Surrogate-model predictions

LuIr2 (111) grown on sodium nitrate (0001) / ML-r2SCAN+rVV10 (remark: this method failed a lab check: work of separation) / work of separation per unit area: 2.07 J/m²
Fm-3m Al(111) on Fm-3m Fe3Si(100) / ML-r2SCAN+rVV10 / work of separation per unit area: 3.64 J/m²
LiTl (111) grown on gallium germanium telluride (0001) / ML-r2SCAN+rVV10 (remark: this method failed a lab check: work of separation) / work of separation per unit area: 0.49 J/m²
Ta2Te3 (20-1) grown on germanium monosulfide (001) / ML-r2SCAN+rVV10 (remark: this method failed a lab check: work of separation) / work of separation per unit area: 0.26 J/m²